Machine-learning estimates, not calculations

{"formula": "zinc-blende BAs", "case": "Be_B with a neighbouring V_B in the -4 charge state", "xc": "estimated r2SCAN", "kinetic barrier to long-range diffusion [eV]": 3.4}
{"formula": "Hf0.5Zr0.5O2 in hafnia's polar orthorhombic form, with Hf and Zr in alternate (001) planes", "case": "As on the Zr sublattice immediately neighbouring substitutional W on the Hf site", "xc": "ML-estimated HSE06", "binding energy of the complex formed via As_Zr(+1) + W_Hf(+1) → As_Zr–W_Hf(+2) [eV]": 0.22}
{"formula": "Cu", "sg": "Fm-3m", "case": "vacancy-mediated Cr diffusion, fcc, on Cu's site, paired with a vacancy of Cu", "xc": "surrogate r2SCAN", "diffusion barrier [eV]": 0.76}
{"formula": "wurtzite ZnO", "case": "complex of the Br_O substitutional defect and the C interstitial at nearest-neighbour separation", "xc": "ML-HSE06", "fixed-charge binding energy for Br_O(+1) + C_i(+1) → Br_O–C_i(+2) [eV]": -0.73}